ML-r2SCAN gives Sr5(AsO4)3Br [#176] a transverse sound speed of 2.7 km/s.